Estimated by a model fitted to DFT

tetragonal hafnium dihydride (112) on a tetragonal potassium tetrachloropalladate(II) (001) substrate by ML-estimated r²SCAN+rVV10 (remark: this method failed a lab check: work of separation) → work of interfacial separation 1.49 J m-2
Hf(0001) on LaAlO3(10−14) (rhombohedral perovskite structure) by ML-estimated r²SCAN+rVV10 (remark: this method failed a lab check: a work of adhesion's change between two substrates) → work of separation (WoS) 2.4 J m-2